Task: estimate the ML-HSE06 result for orthorhombic Fe4O3Br5 (#58).
Answer: predicted band-gap energy 1.74 eV

Q: What does ML-HSE06 give for tetragonal BaBi2Se4 (#86)?
A: The predicted band-gap energy is 1.74 eV.

Q: What does ML-HSE06+D3 give for monoclinic GeMoF8 (#4)?
A: The predicted band-gap energy is 2.87 eV.

Q: What does ML-HSE06 give for trigonal LiTiOCl3 (#162)?
A: The predicted band-gap energy is 3.41 eV.